Within ML-r²SCAN+rVV10, TaFe2TeSe2 (P21/m) is found to have a reflectance at 450 nm of 39.4 %. Mo3InZn3V (I4/mmm) was studied in ML-r2SCAN, where its reflectance at 450 nm equals 58.6 %. Mg2ZnB (P63/mmc) was studied in ML-r2SCAN, where its reflectance at 450 nm equals 69.2 %. Al2GaTi6 (P-62m) was studied in ML-r2SCAN, where its reflectance at 450 nm equals 48.9 %. GaBe2Ru2 (P4/mbm) was studied in ML-r2SCAN, where its reflectance at 450 nm equals 44.3 %. TaTi2NbFe5Rh (R-3) was studied in ML-r2SCAN, where its reflectance at 450 nm equals 53.2 %. Within ML-r2SCAN, SrTeZnGa (R3m) is found to have a reflectance at 450 nm of 35.6 %. In2Cu3Sb6Pb (Pmm2) was studied in ML-r2SCAN, where its reflectance at 450 nm equals 58.5 %. Rh3Pt2Ga5Ta4Sr2 (I4/mmm) was studied in ML-r2SCAN, where its reflectance at 450 nm equals 48.7 %. Within ML-r2SCAN, Pt2Zn6Al3Y3La2 (C2/m) is found to have a reflectance at 450 nm of 49.9 %. Mg6IrCa (P4/mmm) was studied in ML-r2SCAN, where its reflectance at 450 nm equals 62.2 %. CoAuNb4 (Cmmm) was studied in ML-r2SCAN, where its reflectance at 450 nm equals 57.3 %.